Calculated results with some random noise added

At the approximate HSE06 level, the nearest-neighbour configuration of a single Si atom replacing B and a single N vacancy in cubic BN (remark: v_N can rearrange into a lower defect) shows a binding energy of the 0 complex of 4.5 eV.

According to approximate HSE06, a single Sb atom replacing Si paired with B substituting for Si at nearest-neighbour distance in silicon has a stabilization energy of the pair in B_Si(-1) + Sb_Si(+1) → B_Si–Sb_Si(0) of 0.48 eV.

At the approximate HSE06 level, N at an O site paired with a P_Si substitution in ZrSiO4 [I41/amd] shows a fixed-charge binding energy (q = +1) of 0.19 eV.

At the approximate HSE06 level, the N_O-Sn_Ga complex in β-Ga2O3 shows a binding energy (positive if they attract) (N_O(0) + Sn_Ga(+1) → N_O–Sn_Ga(+1)) of 0 eV.

At the approximate HSE06 level, Ti on Hf's site next to Y on Hf's site in monoclinic HfO2 shows a binding energy of the complex formed via Ti_Hf(0) + Y_Hf(-1) → Ti_Hf–Y_Hf(-1) of -0.31 eV.

At the approximate HSE06 level, a complex of the O vacancy and a vacancy on the Ge sublattice at nearest-neighbour separation in rutile GeO2 (remark: v_Ge–v_O can rearrange into a lower defect; v_Ge can rearrange into a lower defect) shows a pair binding energy at total charge -1 of 3.91 eV.

At the approximate HSE06 level, a nearest-neighbor pair of substitutional La on the Zr sublattice and La on the Hf site in HfZrO4 [Pc] (an ordered alloy) shows a binding energy (positive if they attract) (La_Hf(-1) + La_Zr(-1) → La_Hf–La_Zr(-2)) of -0.12 eV.

At the approximate HSE06 level, interstitial H in the first coordination shell of the P_Si substitutional defect in 4H-SiC [P63mc] shows a binding energy (positive if they attract) (between neutral defects) of 2.4 eV.

According to approximate HSE06, the P-on-N substitution and interstitial Li side by side in alpha-GaN has a binding energy (attraction positive) for P_N(0) + Li_i(+1) → P_N–Li_i(+1) of 0.36 eV.

According to approximate HSE06, a C atom at an interstitial site beside a S atom occupying a C site in C [Fd-3m] has a binding energy of the complex formed via S_C(+1) + C_i(0) → S_C–C_i(+1) of 3.16 eV.

According to approximate HSE06, the V_O-V_O complex in rutile TiO2 (remark: sensitive to the host's soft mode; v_O–v_O(+4) may not be converged) has a complex binding energy for total charge +4 of 0.34 eV.

According to approximate HSE06, a Nb atom occupying a Sn site beside substitutional Al on the Sn sublattice in rutile SnO2 has an energy lowering upon pairing, Al_Sn(0) + Nb_Sn(+1) → Al_Sn–Nb_Sn(+1) of 0.18 eV.